AlCaB3TeO9 (P-1, triclinic) by ML-DD-RSH-CAM with spin-orbit coupling -> estimated band gap 6.85 eV
Pd4Zr2HfP4 (Pm, monoclinic) by ML-HSE06 hybrid DFT -> estimated band gap 0.00 eV
HgAg2Mg4GeS8 (Pmn21, orthorhombic) by ML-DD-RSH-CAM with spin-orbit coupling -> estimated band gap 3.37 eV
Sn2InNa (P212121, orthorhombic) by ML-GW (G0W0 from r2SCAN) -> estimated band gap 0.66 eV
ZnMgVO5 (P21/c, monoclinic) by ML-HSE06 hybrid DFT -> estimated band gap 3.33 eV
CdBiO3 (R3) by ML-HSE06 hybrid DFT -> estimated band gap 1.93 eV
ZrPb3O8 (Pmn21) by ML-evGW0 -> estimated band gap 1.64 eV
Cu2TaTe3 (P21/m, monoclinic) by ML-HSE06 hybrid DFT -> estimated band gap 0.00 eV
RhMnTiGe (F-43m, cubic) by ML-HSE06 hybrid DFT -> estimated band gap 1.07 eV
MgRa2B6O12 (R-3, rhombohedral) by ML-HSE06 hybrid DFT -> estimated band gap 6.84 eV
In3RbBr6 (P21/c, monoclinic) by ML-HSE06 hybrid DFT -> estimated band gap 2.99 eV
In2K2GeSe6 (Cc, monoclinic) by ML-HSE06 hybrid DFT -> estimated band gap 2.53 eV
Mo16Mg8Se55Te (P1, triclinic) by ML-HSE06 hybrid DFT -> estimated band gap 1.36 eV
V7PtMg32O40 (P2/m, monoclinic) by ML-HSE06 hybrid DFT -> estimated band gap 1.82 eV
Cr4Hf2Ge5 (Ibam, orthorhombic) by ML-HSE06 hybrid DFT -> estimated band gap 0.00 eV
AlSrSiF (P3m1, trigonal) by ML-DD-RSH-CAM with spin-orbit coupling -> estimated band gap 1.11 eV